According to ML-r2SCAN, Hf12Be24CoRh2 (space group P-3m1, trigonal) has an elastic constant (C11) of 286 GPa.

At the ML-r²SCAN, of the electrons alone, at long wavelengths level, Cr7MoO24 (space group P-1, triclinic) shows a refractive index of 2.03.

According to ML-r2SCAN, Ca4Ag3Au (space group P4/mmm, tetragonal) has a universal anisotropy index of 0.126.

At the ML-r²SCAN+rVV10 level, SrAg2TeSe (space group P3m1) shows an estimated least direct gap with spin-orbit coupling of 0.69 eV.